Values estimated by a neural network (not calculations)

[ML-HSE06 hybrid DFT] SrY₂TiCoO₇ (P3̄): high-frequency dielectric constant = 4.31